Calculated results with some random noise added

polar orthorhombic HfO2 (Pca21), single Si atom replacing Hf in the first coordination shell of one Zr atom in place of a host Hf atom
functional: approximate HSE06
+1/0 charge-state transition energy above the VBM: 1.12 eV